Mg2Au/AlGaN2(000-1) interface; ML-r2SCAN with HSE06 band edges (remark: this method failed a lab check); Schottky barrier to the conduction band: 1.88 eV
Pt [Fm-3m], dilute Ir solute; ML-r2SCAN; solution energy referenced to the solute's elemental chemical potential: 0.07 eV